Surrogate-model predictions

LaAlO3, interstitial S atom, q = +2, rhombohedral by ML-r2SCAN => migration energy 1.45 eV
TiO2, +3 state of mobile interstitial Sb, rutile by surrogate HSE06 => long-range migration barrier 1.57 eV
monoclinic HfO2, Pd(i)^+2 by surrogate HSE06 => migration enthalpy 3.75 eV
fluorite-type CoSi2, Hf_Co–V_Co pair by ML-estimated r2SCAN => migration barrier 2.69 eV
Ge, diffusing Mg interstitials carrying total charge 0, diamond-cubic by ML-predicted r2SCAN => kinetic barrier to long-range diffusion 1.02 eV
Cu2O (space group Pn-3m), +2 state of the Zr interstitial, cuprite by ML-r2SCAN => diffusion barrier 0.67 eV
SnO, diffusing S interstitials carrying total charge +2, tetragonal by ML-predicted HSE06 => energy barrier for diffusion (excluding formation) 1.16 eV
wurtzite AlN, interstitially diffusing Bi [+1] by ML-r2SCAN => long-range migration barrier 1.35 eV